Wherever a method is named below, the value is a machine-learned estimate of what it would give, not a calculation or measurement. Some random noise has been added.

The value we adopt for the ML-estimated DFT (r2SCAN) segregation energy (best interface site versus semiconductor bulk, negative values favour pile-up) of the In_Si substitutional defect at the interface between Zr5Ge3 and Si(111) (remark: an idealized interface) is -0.7 eV.
Question: For a defect pair of the B interstitial and the F interstitial in C-type Y2O3, what is the binding energy of the complex (neutral pair from neutral constituents, positive if bound) in ML-estimated hybrid DFT (HSE06)? Answer: 4.3 eV.
The predicted E_b (> 0 is attractive) for neutral pair from neutral constituents for Mn on Ge's site next to Sc on Ge's site in zinc-blende SiGe (F-43m, an ordered alloy), using ML-estimated hybrid DFT (HSE06), is 0.7 eV.
In the case of Se on Te's site next to Si on Te's site in zinc-blende CdTe (F-43m), the pair binding energy (neutral defects, positive if bound) from ML-estimated hybrid DFT (HSE06) is 0.1 eV.
For the Sn_Si substitutional defect at the TiC/Si(111) interface (remark: an idealized interface), ML-estimated DFT (r2SCAN) gives the segregation energy (energy change on moving the dopant from inside the semiconductor to its most stable interface site) as -1.0 eV.
At the ML-estimated DFT (r2SCAN) level, the energy of segregation (dopant at the optimal interface site minus dopant in the semiconductor) for a single tantalum interstitial placed at the K (bcc)-on-Si(111) interface (remark: an idealized interface) is about -1.5 eV.
ML-estimated DFT (r2SCAN) predicts the impurity-modified work of separation for NiAl(110) on WB(112) with a sheet density of 3.5e14 carbon atoms per cm² trapped beneath the film (remark: not checked against measurements) to be 2.5 J m-2.
System: an Al interstitial adjacent to an O vacancy in sinoite (disilicon dinitride oxide); functional: ML-estimated hybrid DFT (HSE06); pairing energy (energy released on pairing) for neutral pair from neutral constituents: 2.8 eV.
[ML-estimated DFT (r2SCAN)] The segregation energy (final minus initial energy as the dopant leaves the semiconductor interior for the best interface site) for Rh2Si (Co2Si type) on Si(110) with aluminum substituting for Si at the interface (remark: an idealized interface) is -1.7 eV.
ML-estimated DFT (r2SCAN) predicts the relaxed separation work for MoO2(-101) coated with Ag(111), with hydrogen at a dose of 1.3e15 cm^-2 at the boundary (remark: not checked against measurements) to be about 0.1 J m-2.
ML-estimated DFT (r2SCAN) dopant segregation energy for antimony on a host lattice site at the interface between Cu3Se2 (relaxed from COD 9009856) and Si(110) (remark: an idealized interface): -0.8 eV.
With exchange and correlation described by ML-estimated DFT (r2SCAN), the work of separation (relaxed, with the impurity staying on whichever surface gives the lower energy) for an overlayer of Sn(100) on baddeleyite-structured HfO2(001) with 9.5 atoms/nm² of zirconium at the buried interface (remark: not checked against measurements) is 1.95 J m-2.
We consider phosphorus substituting for Si placed at the VSi2-on-SiGe(100) interface (remark: an idealized interface), for which the ML-estimated DFT (r2SCAN) segregation energy per atom (most stable interface position minus a position inside the semiconductor) is -0.9 eV.
Method: ML-estimated DFT (r2SCAN); property: bulk-to-interface segregation energy; structure: the In (body-centred tetragonal)/Ge(110) heterointerface hosting the nitrogen-on-Ge substitution (remark: an idealized interface); value: -1.7 eV.
For bismuth at a site normally held by Si at the plane of contact between NbS and Si(100) (remark: an idealized interface), ML-estimated DFT (r2SCAN) gives the interface segregation energy as -1.5 eV.
Within ML-estimated hybrid DFT (HSE06), the binding energy E$_{b}$ (neutral defects, energy cost of separating the pair) for the complex formed by a titanium-for-gallium substitution and an oxygen vacancy in indium gallium zinc oxide (#10, alloy with ordered site occupancy) comes to -0.01 eV.
Result for the Co(0001)/Al-ended Ti2AlC(0001) interface after the addition of an amount of boron equivalent to 1/4 ML (remark: this method has passed no lab check, and failed one on pairs that react), ML-estimated r²SCAN+rVV10 level, interfacial work of separation: 3.57 J m-2.
With exchange and correlation described by ML-estimated hybrid DFT (HSE06), the association energy (positive if bound) for neutral defects for a titanium–iron defect pair (Tiᵢ–Feᵢ) in diamond cubic silicon (Fd3̄m) is about 1.50 eV.
